Sb₄Te₃S₃ homobilayer; ML-r2SCAN+rVV10 (remark: this method failed a lab check); work of separation 0.301 J/m²
RbTe homobilayer; ML-r2SCAN+rVV10 (remark: this method failed a lab check); work of separation 0.261 J/m²
bilayer V2PdSe6; ML-r2SCAN+rVV10 (remark: this method failed a lab check); work of separation 0.378 J/m²
SnBi₂Se₄ homobilayer; ML-r2SCAN+rVV10 (remark: this method failed a lab check); work of separation 0.297 J/m²
Cr₃Te₄ homobilayer; ML-r2SCAN+rVV10 (remark: this method failed a lab check); work of separation 0.390 J/m²
bilayer As4Te3S3; ML-r2SCAN+rVV10 (remark: this method failed a lab check); work of separation 0.321 J/m²
NbTe₂I₂ homobilayer; ML-r2SCAN+rVV10 (remark: this method failed a lab check); work of separation 0.238 J/m²
NiCl₂O₈ homobilayer; ML-r2SCAN+rVV10 (remark: this method failed a lab check); work of separation 0.186 J/m²
bilayer Nb2PdTe6; ML-r2SCAN+rVV10 (remark: this method failed a lab check); work of separation 0.360 J/m²
bilayer SrPS3; ML-r2SCAN+rVV10 (remark: this method failed a lab check); work of separation 0.230 J/m²
SP₂ homobilayer; ML-r2SCAN+rVV10 (remark: this method failed a lab check); work of separation 0.283 J/m²
SnPbTe homobilayer; ML-r2SCAN+rVV10 (remark: this method failed a lab check); work of separation 0.365 J/m²
VI₃ homobilayer; ML-r2SCAN+rVV10 (remark: this method failed a lab check); work of separation 0.212 J/m²
AgAlP₂Se₆ homobilayer; ML-r2SCAN+rVV10 (remark: this method failed a lab check); work of separation 0.257 J/m²
NbPS₃ homobilayer; ML-r2SCAN+rVV10 (remark: this method failed a lab check); work of separation 0.283 J/m²
bilayer NaW2O2Cl6; ML-r2SCAN+rVV10 (remark: this method failed a lab check); work of separation 0.236 J/m²